This document contains no calculations or measurements, only machine-learned estimates of what each named method would give. Some random noise has been added.

The estimated r2SCAN interfacial segregation energy for an interstitial Zn atom at the interface of Si(001) with an overlayer of Zn (remark: an idealized interface) is about -1.9 eV.
The value we adopt for the estimated r2SCAN segregation energy (final minus initial energy as the dopant leaves the semiconductor interior for the best interface site) of an extra Pd atom between lattice sites in the interfacial region of YGe (CrB type)/Si(110) (remark: an idealized interface) is about -2.1 eV.
For a substitutional N atom at the interface of Ge(001) with an overlayer of Ag (remark: an idealized interface), the bulk-to-interface segregation energy at the estimated r2SCAN level of theory is -0.75 eV.
If you need the interface segregation energy for an extra Zr atom between lattice sites at an interface site in the YPt3/Ge(001) stack (remark: an idealized interface), estimated r2SCAN gives about -1.8 eV.
Estimated r2SCAN | a single As atom replacing Ge at the interface of Ge(001) with an overlayer of Mo3Si (remark: an idealized interface) | dopant segregation energy (positive if the dopant prefers the semiconductor interior to every interface site) | -1.3 eV
The short answer is that the estimated r2SCAN dopant segregation energy (positive if the dopant prefers the semiconductor interior to every interface site) for Se substituting for Si at the interface between Ti2AlN and Si(110) (remark: an idealized interface) is -2.13 eV.
